Crystal & Symmetry & Theory & Result \\
\hline
(0001)-oriented trigonal PaZrMoO6 surface & P-31c, no. 163 & ML-r2SCAN+U & ionization potential 5.4 eV \\
tetragonal YTaO4 & I41/a, no. 88 & ML-r2SCAN+U & energy of formation -3.6 eV per atom \\